Estimates, from a fitted model

Product: Pt9Si
ML-estimated melting point: 1759 kelvins